Machine-learning estimates, not calculations

We ran ML-estimated r²SCAN+rVV10 on SiO2(001) (I-42d) on orthorhombic AgCd2GaS4(100) and found that its work of separation is 1.69 J m⁻². When hexagonal NbAu2(10-10) on cubic K2PtCl6(110) is calculated with ML-estimated r²SCAN+rVV10 (remark: this method failed a lab check: work of separation), the work of separation is 1.89 J m⁻². When hexagonal Ti5Si3(10-10) on hexagonal ScB2(11-20) is calculated with ML-estimated r²SCAN+rVV10, the work of separation is 3.86 J m⁻². When orthorhombic WTe2(001) on hexagonal Er(0001) is calculated with ML-estimated r²SCAN+rVV10, the work of separation is 1.96 J m⁻². We ran ML-estimated r²SCAN+rVV10 on hexagonal Hf5Al3N(10-11) on tetragonal MnGa(001) and found that its work of separation is 3.37 J m⁻². We ran ML-estimated r²SCAN+rVV10 on the Y(0001)–BaF2(111) (fluorite type) interface (remark: this method failed a lab check: a work of adhesion's change between two substrates) and found that its work of separation is 0.85 J m⁻². We ran ML-estimated r²SCAN+rVV10 on tetragonal NbRu(111) on cubic CdTe(110) (remark: this method failed a lab check: work of separation) and found that its work of separation is 2.03 J m⁻². We ran ML-estimated r²SCAN+rVV10 on orthorhombic BaPd(010) on orthorhombic ZrSi2(021) and found that its work of separation is 1.35 J m⁻².